compound  theory  remark  separation work [J/m^2]
film of NiGe(001) on BaF2(111), fit 3  ML-r2SCAN+rVV10  this method failed a lab check  0.53
film of AgBr(100) on BaBr2(100), fit 2  ML-r2SCAN+rVV10  this method failed a lab check  0.43
film of RbCl(110) on IrSb3(110)  ML-r2SCAN+rVV10  this method failed a lab check  0.43
film of SrTiO3(100) on Mg2Si(111)  ML-r2SCAN+rVV10  this method failed a lab check  1.40
film of TiRu(100) on SrS2(001)  ML-r2SCAN+rVV10  this method failed a lab check  3.83
film of NbO(100) on SiB3(010)  ML-r2SCAN+rVV10  this method failed a lab check  3.43
film of ZrMo2(111) on Ag2SO4(001)  ML-r2SCAN+rVV10  this method failed a lab check  3.13
film of AgInSe2(103) on Ba3Nb2O8(01-12)  ML-r2SCAN+rVV10  this method failed a lab check  0.86
film of Pt(110) on BaAg2(011)  ML-r2SCAN+rVV10  this method failed a lab check  2.86
I4/mmm Ba4As2O(001) on Fm-3m YPo(100), fit 2  ML-r2SCAN+rVV10  this method failed a lab check  0.69
P4/nbm BaAl2Te4(100) on F-43m BeS(111)B  ML-r2SCAN+rVV10  this method failed a lab check  0.38
film of TiS3(001) on SnTe(100)  ML-r2SCAN+rVV10  this method failed a lab check  0.37